Surrogate-model predictions

## hexagonal TiB₂(0001)/cubic LiCl(100) junction
surrogate r²SCAN+rVV10 results
remark: this method failed a lab check: work of separation
ideal work of separation: 0.88 J/m2

## rock-salt TbN(100)/orthorhombic antiperovskite Sr₃SiO(010) junction
surrogate r²SCAN+rVV10 results
ideal work of separation: 0.97 J/m2

## hexagonal AlB₂(0001)/tetragonal Tb₂O₂Te(103) junction
surrogate r²SCAN+rVV10 results
remark: this method failed a lab check: work of separation
ideal work of separation: 1.2 J/m2

## P6/mmm LaCu2(0001) on Fm-3m NiSi2(111)
surrogate r²SCAN+rVV10 results
ideal work of separation: 2.89 J/m2

## C15 YRh₂(100)/rhombohedral LaAlO₃(011̄2) junction
surrogate r²SCAN+rVV10 results
remark: this method failed a lab check: work of separation
ideal work of separation: 3.02 J/m2

## fcc Au(111)/trigonal Pr₂O₂S(0001) junction
surrogate r²SCAN+rVV10 results
remark: this method failed a lab check: work of separation
ideal work of separation: 0.94 J/m2

## cubic Ir(100)/fcc Ac(110) junction
surrogate r²SCAN+rVV10 results
ideal work of separation: 4.1 J/m2

## C40 TaGe₂(101̄0)/rhombohedral PtTe(0001) junction
surrogate r²SCAN+rVV10 results
ideal work of separation: 1.41 J/m2

## fluorite-type PtIn₂(111)/hexagonal YCu₅(0001) junction
surrogate r²SCAN+rVV10 results
ideal work of separation: 2.14 J/m2

## α-Al(111)/tetragonal LaCuOSe(101) junction
surrogate r²SCAN+rVV10 results
remark: this method failed a lab check: work of separation
ideal work of separation: 1.14 J/m2

## R32 Ni3Se2(10-11) on Cmcm Pd3S(111)
surrogate r²SCAN+rVV10 results
ideal work of separation: 1.8 J/m2

## CrB-type TaB(010)/hexagonal GaN(101̄0) junction
surrogate r²SCAN+rVV10 results
remark: this method failed a lab check: work of separation
ideal work of separation: 3.62 J/m2

## tetragonal Nb₅Ge₃(110)/cubic V₃Sb(100) junction
surrogate r²SCAN+rVV10 results
ideal work of separation: 4.13 J/m2

## orthorhombic Pd₃Te₂(110)/wurtz-stannite AgCd₂GaS₄(010) junction
surrogate r²SCAN+rVV10 results
remark: this method failed a lab check: work of separation
ideal work of separation: 0.97 J/m2

## orthorhombic Pd₃S(110)/marcasite-type CuSe₂(010) junction
surrogate r²SCAN+rVV10 results
ideal work of separation: 1.57 J/m2

## skutterudite IrAs₃(100)/tetragonal BaTiO₃(100) junction
surrogate r²SCAN+rVV10 results
ideal work of separation: 0.57 J/m2

## Pmmn CuTe(001) on P-3m1 CaZn2P2(10-11)
surrogate r²SCAN+rVV10 results
remark: this method failed a lab check: work of separation
ideal work of separation: 0.32 J/m2

## lithium metasilicate-type Li₂SiO₃(100) with a Li(110) overlayer
surrogate r²SCAN+rVV10 results
remark: this method failed a lab check: a work of adhesion's change between two substrates
ideal work of separation: 0.69 J/m2

## P4/mmm MnGa(001) on Pm-3m PbTiO3(100)
surrogate r²SCAN+rVV10 results
remark: this method failed a lab check: work of separation
ideal work of separation: 2.49 J/m2

## antiperovskite Ti₃AlC(100)/α-V₃S(100) junction
surrogate r²SCAN+rVV10 results
ideal work of separation: 3.38 J/m2

## monoclinic NbAs₂(101̄)/tetragonal TiSb₂(101) junction
surrogate r²SCAN+rVV10 results
ideal work of separation: 1.7 J/m2

## hexagonal Nb₃Se₄(101̄0)/cubic MgTe₂(110) junction
surrogate r²SCAN+rVV10 results
remark: this method failed a lab check: work of separation
ideal work of separation: 1.2 J/m2

## I4/mcm Ir3Si(101) on 4H SiC(10-10)
surrogate r²SCAN+rVV10 results
remark: this method failed a lab check: work of separation
ideal work of separation: 3.76 J/m2

## orthorhombic InI(111)/cubic CaF₂(111) junction
surrogate r²SCAN+rVV10 results
ideal work of separation: 0.26 J/m2